Machine-learning estimates, not calculations

Crystal  Functional  Interfacial work of separation [J m⁻²]
TaS<sub>2</sub>(0001) (P6<sub>3</sub>/mmc)/LaPd<sub>3</sub>(100) (Pm-3m)  ML-predicted r2SCAN+rVV10  2.1
P63/mmc GaSe(0001) on C2221 Y3TaO7(110)  ML-predicted r2SCAN+rVV10  0.4